Machine-learning estimates, not calculations

hexagonal C (0001) grown on tetragonal Ni3P (110) was studied in estimated r2SCAN+rVV10, where its work of separation equals 0.41 J/m². Within estimated r2SCAN+rVV10, trigonal Ti6O (0001) grown on rhombohedral ZnTiO3 (0001) (remark: this method failed a lab check: work of separation) is found to have a work of separation of 3.58 J/m².